RbLiZrTe3 (space group P21/m), Li-on-Zr antisite defect
functional: ML-r2SCAN+rVV10 with HSE06 band edges
remark: further charges may be stable
transition level above valence band (+1/0): 0.1 eV

Sc5Ge3AuSe2S5 (space group C2/m)
functional: ML-r2SCAN+rVV10
formation energy: -1.5 eV/atom

Sr2Ag(21-30) surface (space group P6/mmm)
functional: ML-GGA-PBEsol
surface energy: 0.5 J/m2

SrCa2Hf2TiO9 (space group P-3m1), (10-12) surface, from the bulk band edges
functional: ML-r2SCAN meta-GGA
ionization energy: 6.2 eV

MnZr2TiS6 (space group R3)
functional: ML-r2SCAN+rVV10
predicted band gap: 0.1 eV

antimony (space group R-3m), dilute limit of Si doping
functional: ML-r2SCAN+rVV10
heat of solution from its element: 0.7 eV

Cd0.625Mg0.375Te/Hg0.3125Zn0.5625Cd0.125Te on CdTe(110)
functional: ML-HSE06+SOC
remark: this method failed a lab check
hole barrier from the first layer into the second: -0.5 eV

Ti4Mn3Al (space group Pm)
functional: ML-r2SCAN meta-GGA
bulk modulus: 92 GPa

largely disordered Zr3Zn gate electrode on a-ZrO2
functional: ML-r2SCAN meta-GGA
remark: a learned potential made the glass
unrelaxed work of separation: 4.2 J/m²

Mg3NiPd12 (space group P4/mmm)
functional: ML-r2SCAN meta-GGA
phonon-limited resistivity at 300 K: 18 μΩ cm

Cs3SiS3 (space group C2/m)
functional: ML-r2SCAN+rVV10
shear modulus: 10 GPa

PbSnO3/KNb0.75Ta0.25O3, coherently strained to (001)-oriented SrSnO3
functional: an ML model of a dielectric-dependent hybrid+SOC
remark: this method failed a lab check
electron barrier from the first layer into the second: -0.5 eV

WMoSe4 (space group Pmma), neutral W vacancy, W-rich
functional: ML-r2SCAN+rVV10
formation energy: 5.7 eV

CoTh2N3 (space group Immm), neutral N vacancy defect, N-rich
functional: ML-r2SCAN meta-GGA
formation energy: 2.1 eV

K2ZnF4 (space group I4/mmm)
functional: ML-r2SCAN+rVV10
mean electron effective mass: 0.5 m_e

SrHf(PO4)2 (space group P-1)
functional: ML-r2SCAN meta-GGA
static dielectric constant: 11